Machine-learning estimates, not calculations

GaN, complex of interstitial nitrogen and a chlorine-for-nitrogen substitution
functional: estimated HSE06
binding energy for Fermi level at the valence band maximum (positive means attraction): -2.81 eV

3C-SiC, complex of a vacant carbon site and a ruthenium-for-silicon substitution
functional: ML-estimated HSE06
binding energy for Ru(Si)⁺ + Va(C)²⁺ ⇌ (Ru(Si)–Va(C))³⁺ (positive means attraction): 0 eV

AlN, complex of a phosphorus-for-nitrogen substitution and an oxygen-for-nitrogen substitution
functional: ML-HSE06
binding energy for O(N)⁺ + P(N)²⁺ ⇌ (O(N)–P(N))³⁺ (positive means attraction): -0.77 eV

ferroelectric orthorhombic HfO₂, complex of the hydrogen interstitial and a beryllium-for-hafnium substitution
functional: surrogate HSE06
binding energy for Be(Hf)²⁻ + Hᵢ⁻ ⇌ (Be(Hf)–Hᵢ)³⁻ (positive means attraction): 0.17 eV

tungstenite (WS₂) (P6₃/mmc), complex of a tantalum-for-tungsten substitution and a sodium-for-tungsten substitution
functional: ML-predicted HSE06
binding energy for Na(W)⁻ + Ta(W)⁻ ⇌ (Na(W)–Ta(W))²⁻ (positive means attraction): -0.16 eV

alpha-Al₂O₃, complex of a zinc-for-aluminum substitution and a sulfur-for-oxygen substitution
functional: surrogate HSE06
binding energy for S(O)⁰ + Zn(Al)⁻ ⇌ (S(O)–Zn(Al))⁻ (positive means attraction): 0.35 eV

zinc-blende Si₀.₅Ge₀.₅, complex of a hydrogen-for-germanium substitution and an arsenic-for-germanium substitution, alloy with ordered site occupancy
functional: ML-estimated HSE06
binding energy for As(Ge)⁺ + H(Ge)⁻ ⇌ (As(Ge)–H(Ge))⁰ (positive means attraction): 0.42 eV

beta-Si₃N₄ (P6₃/m), complex of a carbon-for-nitrogen substitution and a carbon-for-nitrogen substitution
functional: ML-predicted HSE06
binding energy for C(N)⁰ + C(N)⁰ ⇌ (C(N)–C(N))⁰ (positive means attraction): 0.83 eV

CuAu-I ordered In₀.₅Ga₀.₅As, complex of a tantalum-for-indium substitution and a tin-for-indium substitution, alloy with ordered site occupancy
functional: surrogate HSE06
binding energy for Sn(In)⁺ + Ta(In)⁰ ⇌ (Sn(In)–Ta(In))⁺ (positive means attraction): 0.01 eV

diamond cubic Si (Fd-3m), Pd on Si's site next to interstitial Fe
functional: surrogate HSE06
binding energy for Pd(Si)⁰ + Feᵢ⁰ ⇌ (Pd(Si)–Feᵢ)⁰ (positive means attraction): 0.98 eV

antiferrodistortive SrTiO₃, complex of a sodium-for-strontium substitution and an iron-for-titanium substitution
functional: surrogate HSE06
binding energy for Fe(Ti)⁻ + Na(Sr)⁻ ⇌ (Fe(Ti)–Na(Sr))²⁻ (positive means attraction): -0.14 eV

ZnO, complex of the potassium interstitial and the iron interstitial
functional: ML-estimated HSE06
binding energy for neutral pair from neutral constituents (positive means attraction): 0.08 eV

β-Ga₂O₃, complex of a sulfur-for-oxygen substitution and an oxygen antisite on the gallium site
functional: ML-estimated HSE06
binding energy for Fermi level at the conduction band minimum (positive means attraction): 2.04 eV

rutile TiO₂ (P4₂/mnm), complex of an oxygen antisite on the titanium site and an oxygen antisite on the titanium site
functional: surrogate HSE06
binding energy for O(Ti)⁻ + O(Ti)⁻ ⇌ (O(Ti)–O(Ti))²⁻ (positive means attraction): 1.08 eV

bixbyite Y₂O₃, complex of the iron interstitial and a silver-for-yttrium substitution
functional: surrogate HSE06
binding energy for Ag(Y)⁻ + Feᵢ²⁺ ⇌ (Ag(Y)–Feᵢ)⁺ (positive means attraction): 2.22 eV

MgO (Fm-3m), As on Mg's site next to interstitial Cr
functional: estimated HSE06
binding energy for As(Mg)⁺ + Crᵢ⁺ ⇌ (As(Mg)–Crᵢ)²⁺ (positive means attraction): 0.62 eV

C (Fd-3m), P on C's site next to interstitial Ni
functional: ML-estimated HSE06
binding energy for P(C)⁺ + Niᵢ⁻ ⇌ (P(C)–Niᵢ)⁰ (positive means attraction): 1.84 eV

InGaZnO₄ (P2/m), complex of a lithium-for-zinc substitution and a cadmium-for-zinc substitution, alloy with ordered site occupancy
functional: estimated HSE06
binding energy for Cd(Zn)⁰ + Li(Zn)⁻ ⇌ (Cd(Zn)–Li(Zn))⁻ (positive means attraction): 0.06 eV

2H-MoS2 (P63/mmc), Ba on Mo's site next to interstitial C
functional: ML-predicted HSE06
binding energy for Fermi level in the middle of the gap (positive means attraction): 2 eV

α-quartz SiO₂ (P3₂21), complex of a niobium-for-silicon substitution and a magnesium-for-silicon substitution
functional: estimated HSE06
binding energy for Mg(Si)²⁻ + Nb(Si)⁺ ⇌ (Mg(Si)–Nb(Si))⁻ (positive means attraction): 2.48 eV

h-BN (P63/mmc), O on N's site next to interstitial Cr
functional: ML-estimated HSE06
binding energy for O(N)⁰ + Crᵢ⁻ ⇌ (O(N)–Crᵢ)⁻ (positive means attraction): 1.97 eV

rutile GeO2 (P42/mnm), Be on Ge's site next to P on Ge's site
functional: ML-predicted HSE06
binding energy for neutral pair from neutral constituents (positive means attraction): 3.75 eV

AlAs, complex of a hafnium-for-aluminum substitution and a silver-for-aluminum substitution
functional: ML-estimated HSE06
binding energy for Ag(Al)⁰ + Hf(Al)⁺ ⇌ (Ag(Al)–Hf(Al))⁺ (positive means attraction): 0.18 eV

cubic In₂O₃, indium divacancy
functional: ML-HSE06
binding energy for neutral pair from neutral constituents (positive means attraction): 1.31 eV

HfZrO4 (Pc), Re on Zr's site next to a vacancy of Hf, an ordered alloy
functional: ML-estimated HSE06
binding energy for Fermi level at the host's own trapped hole's level (positive means attraction): 0.18 eV

GaAs, complex of a tungsten-for-gallium substitution and a lithium-for-gallium substitution
functional: surrogate HSE06
binding energy for Li(Ga)²⁻ + W(Ga)⁺ ⇌ (Li(Ga)–W(Ga))⁻ (positive means attraction): 0.72 eV

rhombohedral LaAlO₃ (R3̄c), complex of a zirconium-for-lanthanum substitution and a hafnium-for-aluminum substitution
functional: surrogate HSE06
binding energy for Hf(Al)⁺ + Zr(La)⁰ ⇌ (Hf(Al)–Zr(La))⁺ (positive means attraction): 0.28 eV

GaSb, complex of a sulfur-for-antimony substitution and a magnesium-for-gallium substitution
functional: ML-predicted HSE06
binding energy for neutral pair from neutral constituents (positive means attraction): 1.61 eV

monoclinic ZrO₂ (P2₁/c), complex of a lanthanum-for-zirconium substitution and a beryllium-for-zirconium substitution
functional: estimated HSE06
binding energy for Fermi level at the host's own trapped hole's level (positive means attraction): 1.27 eV

Ge, complex of the lithium interstitial and substitutional oxygen
functional: ML-HSE06
binding energy for O(Ge)²⁻ + Liᵢ⁺ ⇌ (O(Ge)–Liᵢ)⁻ (positive means attraction): 1.34 eV